Estimates, from a fitted model

For each compound: ML-estimated band gap [eV]; ML-estimated formation enthalpy [eV per atom]; ML-estimated polycrystalline bulk modulus [GPa]
Na₀.₉Ag₀.₁MgPO₄ = 5.9 -2.76 88
Li₀.₂₅Na₀.₇₅LaSiS₄ = 3.7 -1.64 40.5
Rb₂HgS₂(H₂O)₂ = 2.9 -0.93 17.7
Ga₂TeS₂.₃₆Se₁.₆₄ = 2.0 -0.58 27.4
Ca2CoIO3 = 2.3 -2.39 64
BaCuSb₀.₈Ga₀.₂Se₃ = 1.5 -0.99 36.6
Cu₁.₉₂O₀.₉₉F₀.₀₀₅₄N₀.₀₈₄₆ = 2.5 -0.53 103
Mg₂PbSe₄ [Pnma, No. 62] = 1.3 -0.92 40.9
Ba1.94Ca0.06Ge = 0.56 -0.57 24.8
Na₃Ta₀.₂Ir₀.₈IO₄ = 1.3 -1.60 41.2
TlFe₄Rh₃S₁₁ = 0.45 -0.59 83
CaP₂S₆ = 3.2 -0.80 26.8
Ba₂ScGa₀.₉₅In₀.₀₅Te₅ = 1.0 -1.42 32.6
CsSn₀.₁Ge₀.₉Br₃ = 2.4 -1.29 14.1
CdSe₀.₁S₀.₉ = 2.3 -0.77 60
Ba₂InSmO₅ = 3.8 -2.91 97
Bi₁₂Ge₀.₈Si₀.₂O₂₀ = 3.2 -1.37 68
Cs₂Cu₃Si₅O₁₄ [P1̄, No. 2] = 3.1 -2.47 43.5
GaAgSeO = 1.9 -0.96 58
Ge2O11ScSr3Ta = 4.7 -3.04 110
Li2Cd(SnSe3)2 = 1.9 -0.74 27.8
La₄Ti(SeO)₄ = 0.51 -2.94 75
Na₂Ga₆Si₃Te₁₄ = 1.5 -0.46 24.9
TeF₃ = 4.5 -1.98 18.5
Gd₄Se₃O₄ = 1.8 -3.00 88
Al₀.₉₅In₀.₀₅N = 5.4 -1.55 202
KZn₂B₀.₉₅N₀.₀₅Br₂O₃ = 5.9 -1.96 27.0
Rb2ZrBr6 = 3.4 -1.91 13.1
Co₀.₉Ni₀.₁TiO₃ = 2.2 -2.50 182
SrGaAgSe₃ [Cmcm, No. 63] = 2.0 -1.14 43.7
Ag₂NaAs₇ [P2₁/c, No. 14] = 1.0 -0.10 39.6
K3Zr2In3Se6S4 = 2.0 -1.28 24.0